Estimated by a model fitted to DFT

Q: What does ML-estimated r2SCAN+rVV10 give for LaRh2(100) on top of TiP2S6(100) (remark: this method failed a lab check: work of separation)?
A: The work of separation is 2.16 J/m2.

Q: What does ML-estimated r2SCAN+rVV10 give for Li(110) on top of Hf(10-11)?
A: The work of separation is 1.81 J/m2.

Q: What does ML-estimated r2SCAN+rVV10 give for Y5Si3(0001) on top of cubic GeTe(111) (remark: this method failed a lab check: work of separation)?
A: The work of separation is 2.37 J/m2.

Q: What does ML-estimated r2SCAN+rVV10 give for Cmcm SrSn(010) on P63/mmc ZrNi3(10-10)?
A: The work of separation is 1.82 J/m2.